hexagonal La₄Mg₂In₁₂Ga₃Pt₆ in P6̄m2 by ML-r2SCAN => ρ0 × λ 23.7 ×10⁻¹⁶ Ω m²
tetragonal As₂NiZn₃ in P4/mmm by ML-r2SCAN => lowest plasmon excitation energy 16.1 eV
Ag(111)/Mo-ended Mo₂B(001) by ML-r²SCAN+rVV10 (remark: this method failed a lab check) => contact angle (CA) 0 degrees
tetragonal PrRh₂B₂C in I4/mmm by ML-r2SCAN => ρ0 × λ 14.2 ×10⁻¹⁶ Ω m²
Cr2(AsO4)Cl in P21/c by ML-HSE06 => normal-incidence reflectance below the band gap 0.095
I-42d AgInS2(101) on Fm-3m PbSe(111) by ML-r²SCAN+rVV10 with HSE06 band edges => CBO (AgInS₂ relative to PbSe) -0.02 eV
hexagonal Zr₄InC₂Se in P6̄m2 by ML-r2SCAN => elastic modulus c33 261 GPa
tetragonal Ga₈Pd in I4/mmm by ML-r2SCAN => minimum principal-axis bare plasma energy ħω_p,min 8.69 eV
Sc6TbTe8 in Fm-3m by ML-r²SCAN+rVV10 => bulk modulus of elasticity 63 GPa
orthorhombic ScIn₃ in Pnma by ML-r2SCAN => imaginary part of the dielectric constant due to interband transitions at 2 eV 28.4
orthorhombic CaAgYSe₃ in Cmcm by ML-r²SCAN shifted to the HSE06 gap => direct optical absorption coefficient α at λ = 589 nm 0.0 per μm
Tl5GaAgI3Cl6 in I4/mmm by ML-r²SCAN+SOC => r2SCAN Eg w/ SOC 1.88 eV
Sr4Co3C5 in P-1 by ML-r2SCAN => Curie–Weiss temperature 142 K
trigonal La₂Pd₃PtGa₂ in P3m1 by ML-r2SCAN => elastic modulus c12 87 GPa
orthorhombic TiV₉Hg₂B₂₀Mo in Cmme by ML-r2SCAN => magnitude of the spin polarization at the Fermi level 1.1 %
orthorhombic Ti₃GaCu₃Sb₂ in Pmc2₁ by ML-r2SCAN => unscreened Drude plasma energy 1.65 eV